compound	symmetry	method	E_ads(H) from BEEF-vdW [eV]
(0001) Zr3C2N surface	P-3m1, no. 164	ML-BEEF-vdW, on RPBE's structures	-1.02